monoclinic C$_{10}$H$_{17}$O$_2$PS(100) surface [C2], from the bulk band edges
functional: ML-DFT-HSE06
ionization potential: 5.5 eV

monoclinic LiTiO(AsO$_4$) (lithium titanyl arsenate) [P2$_1$/c], (10$\bar{2}$) surface, from the bulk band edges
functional: ML-r2SCAN+rVV10
ionization potential: 8.3 eV

cubic Pt$_2$In$_2$O$_7$(110) surface [Fd$\bar{3}$m], from the bulk band edges
functional: ML-DFT-r2SCAN
ionization potential: 6.2 eV

rhombohedral ReLa$_6$O$_{12}$(21$\bar{3}$4) surface [R$\bar{3}$], from the bulk band edges
functional: ML-DFT-HSE06
ionization potential: 3.7 eV

monoclinic ZrCrV$_2$O$_6$(110) surface [C2/c], from the bulk band edges
functional: ML-r2SCAN+U
ionization potential: 4.3 eV

cubic VNbRb$_3$K$_3$O$_8$(110) surface [I$\bar{4}$3m], from the bulk band edges
functional: ML-DFT-HSE06
ionization potential: 4.7 eV

tetragonal Y$_2$CaF$_8$(101) surface [P4/mmm], from the bulk band edges
functional: ML-DFT-HSE06
ionization potential: 10.1 eV

B3 magnesium telluride(100) surface, from the bulk band edges
functional: ML-r2SCAN+rVV10
ionization potential: 7.0 eV

tetragonal CaLa$_2$BaO$_5$(101) surface [P4$_2$/m], from the bulk band edges
functional: ML-DFT-r2SCAN
ionization potential: 4.2 eV

orthorhombic KMgSeO$_4$·H$_2$O(110) surface [Pmn2$_1$], from the bulk band edges
functional: ML-DFT-r2SCAN
ionization potential: 6.4 eV

orthorhombic ZrInCuSeS$_2$(010) surface [Cmcm], from the bulk band edges
functional: ML-r2SCAN+rVV10
ionization potential: 4.5 eV

monoclinic AmK$_3$F$_7$(001) surface [Cm], from the bulk band edges
functional: ML-r2SCAN+U
ionization potential: 5.9 eV

triclinic Ni$_3$OF$_5$(011) surface [P1], from the bulk band edges
functional: ML-DFT-HSE06
ionization potential: 8.0 eV

monoclinic V$_2$Te$_9$(100) surface [C2/c], from the bulk band edges
functional: ML-r2SCAN+rVV10
ionization potential: 4.8 eV

trigonal Ta$_{24}$HgBa$_5$O$_{66}$(21$\bar{3}$1) surface [P321], from the bulk band edges
functional: ML-DFT-HSE06
ionization potential: 8.1 eV

ZnHgS2 [Pna21], (100) surface, from the bulk band edges
functional: ML-DFT-r2SCAN
ionization potential: 6.0 eV